Machine-learning estimates, not calculations

ZrB12(110)/Ca2Ge(011) stack by ML-r²SCAN+rVV10 (remark: this method failed a lab check: work of separation) -> W_sep 2.85 J m⁻²
trigonal GeO2(10-10)/Ba5Ta4O15(0001) stack by ML-r²SCAN+rVV10 -> W_sep 0.41 J m⁻²
Au(111) deposited on TiO2-ended BaTiO3(001) by ML-r²SCAN+rVV10 (remark: this method failed a lab check: a work of adhesion's change between two substrates) -> W_sep 0.85 J m⁻²
NiSi(111)/HoTl(100) stack by ML-r²SCAN+rVV10 -> W_sep 3.55 J m⁻²
Nb4N5(001)/ZrN(100) stack by ML-r²SCAN+rVV10 -> W_sep 2.81 J m⁻²
Pm-3m RuAl(110) on P63/mmc MoTe2(0001) by ML-r²SCAN+rVV10 (remark: this method failed a lab check: work of separation) -> W_sep 1.45 J m⁻²
Sc2O3(110)/KTaO3(110) stack by ML-r²SCAN+rVV10 -> W_sep 1.44 J m⁻²
Ti2GaN(0001)/K2MgH4(001) stack by ML-r²SCAN+rVV10 (remark: this method failed a lab check: work of separation) -> W_sep 0.46 J m⁻²
CaCd2P2(0001)/Ho2O2Se(0001) stack by ML-r²SCAN+rVV10 -> W_sep 0.61 J m⁻²
MoSi2(001)/WSi2(110) stack by ML-r²SCAN+rVV10 -> W_sep 3.34 J m⁻²
P6/mmm YSi2(10-10) on I4/mcm CuAl2(110) by ML-r²SCAN+rVV10 -> W_sep 1.82 J m⁻²
Ir(100)/Ru(10-10) stack by ML-r²SCAN+rVV10 -> W_sep 6.27 J m⁻²
Mg(0001) deposited on NbB(111) by ML-r²SCAN+rVV10 (remark: this method has passed no lab check, and failed one on pairs that react) -> W_sep 2.52 J m⁻²
IrGe(001)/PtSi(011) stack by ML-r²SCAN+rVV10 -> W_sep 3.43 J m⁻²
Pb(111)/Cu3Au(111) stack by ML-r²SCAN+rVV10 -> W_sep 1.82 J m⁻²
NbFeSb(110)/ZnFe2O4(100) stack by ML-r²SCAN+rVV10 -> W_sep 2.56 J m⁻²
ZnO2H2(010)/Na3P(10-10) stack by ML-r²SCAN+rVV10 -> W_sep 1.21 J m⁻²
ScB12(110)/CdZnTe2(100) [zincblende (110)] stack by ML-r²SCAN+rVV10 (remark: this method failed a lab check: work of separation) -> W_sep 1.34 J m⁻²
Ir(100)/Pd7Se4(100) stack by ML-r²SCAN+rVV10 -> W_sep 3.48 J m⁻²
Th(100)/MgGeN2(100) stack by ML-r²SCAN+rVV10 (remark: this method failed a lab check: work of separation) -> W_sep 2.42 J m⁻²
Nb3Sn(111)/Cs2PtCl6(111) stack by ML-r²SCAN+rVV10 (remark: this method failed a lab check: work of separation) -> W_sep 1.47 J m⁻²
Pd5B2(201)/Ag3Sn(100) stack by ML-r²SCAN+rVV10 -> W_sep 2.48 J m⁻²
In(101)/BaCu2O2(001) stack by ML-r²SCAN+rVV10 (remark: this method failed a lab check: work of separation) -> W_sep 1.15 J m⁻²
GeSb2Te4(0001)/CaO2H2(0001) stack by ML-r²SCAN+rVV10 -> W_sep 0.22 J m⁻²
BaNb2O6(010)/ZrCoBi(110) stack by ML-r²SCAN+rVV10 -> W_sep 1.37 J m⁻²
P63/mmc Nb2AlC(0001) on R-3m PtCoO2(01-12) by ML-r²SCAN+rVV10 -> W_sep 4.29 J m⁻²
SiO2(100) [P4_32_12]/RbLaS2(0001) stack by ML-r²SCAN+rVV10 -> W_sep 0.51 J m⁻²
Cu(100)/Ba2ZrO4(001) stack by ML-r²SCAN+rVV10 (remark: this method failed a lab check: work of separation) -> W_sep 0.91 J m⁻²
VB2(10-12)/NdMg2(110) stack by ML-r²SCAN+rVV10 -> W_sep 3.28 J m⁻²
Pt2Si(100)/Co2FeAl(100) stack by ML-r²SCAN+rVV10 -> W_sep 3.62 J m⁻²
Im-3m W(110) on Fd-3m MgSc2S4(110) by ML-r²SCAN+rVV10 (remark: this method failed a lab check: work of separation) -> W_sep 1.67 J m⁻²
cubic BN(100)/rhombohedral LaAlO3(01-12) stack by ML-r²SCAN+rVV10 -> W_sep 2.97 J m⁻²